Estimates, from a fitted model

# ML-estimated band gap E_g [electron volts]; ML-estimated thermal conductivity [W/(m K)]; ML-estimated volume per atom [Å^3]; ML-estimated shear modulus G [GPa]; ML-estimated modulus of compression [GPa]
Be3V4H20C4N2O12: 3.01 2.0 8.94 21.9 37
Ge0.95Sn0.05O2: 4.52 22 11.33 68 110
Sr₂YGaTe₄.₉₂S₀.₀₈: 1.18 0.71 32.6 17.0 34
K1.96Rb0.04AuAsS4: 2.06 0.74 27.0 9.0 19
Eu2BrN: 1.36 2.3 24.4 28.9 50
Mn₀.₄Zn₀.₆O (manganese zinc oxide): 3.08 7.6 11.72 47.6 140
Na₃TaTe₄ (sodium tantalum telluride): 1.78 0.78 33.4 4.94 14
Rb₂ZnTe₂ (rubidium zinc telluride): 3.08 0.9 38.5 8.2 18
Cd₂SiS₄: 3.09 1.6 22.5 19.5 47
Zn0.1Cd0.9Cu2GeSe4: 1.25 2.2 22.9 23.8 64
K₂Nd₂Sb₂S₉: 2.06 1.0 26.1 15.3 30
HoFe0.38Cr0.62O3: 2.00 3.4 11.14 90 190
RbBi₀.₀₁Sb₀.₉₉Te₂: 0.42 0.60 37.5 12.4 23
K₂Nb₀.₉Ta₀.₁CuSe₄: 2.19 1.0 29.0 9.0 19
NdHSe (P6̄m2): 2.08 3.7 18.35 55 80
Li₂SrSiS₄: 4.34 2.3 20.3 25.0 47
In(GaS₂)₃: 3.01 1.4 22.4 22.0 42
SrMgMo2O8: 4.36 2.8 14.26 32.1 65
Ga₀.₉₅Al₀.₀₅BO₃: 5.94 10 8.71 101 190
NdH5C4SBr2O7: 4.02 1.4 13.63 11.1 21
Ca₀.₁₆Sr₁.₈₄CoO₆H₆: 3.32 1.8 9.49 27.5 52
Zn₀.₈₃Mn₀.₁₇Ga₂Se₄ (zinc manganese gallium selenide): 2.41 3.0 24.1 25.0 47
Sn₃Se₄S₂: 1.43 3.4 24.9 20.0 33
AgLuP2Te6: 0.99 1.4 29.8 14.0 28
BaTiN₂ (barium titanium nitride): 1.64 5.4 16.19 49.1 100
Er₄FePSe₄O₁₂: 2.62 2.0 15.03 37.2 90
Rb₃As₁.₈Bi₀.₂Cl₉: 2.81 0.47 29.5 7.9 15
Li2EuGeTe4: 1.38 1.1 29.1 13.4 27
Li₂BaGeTe₄: 1.20 1.1 31.1 12.2 26
MgSc2PbS5: 1.84 1.5 21.2 35.5 70
Ca₀.₈₇La₀.₁₃SnO₃ (calcium lanthanum tin oxide): 4.60 3.3 12.60 84 170
Cs₂GaAlSe₄ (cesium gallium aluminum selenide): 3.00 0.80 33.6 8.2 17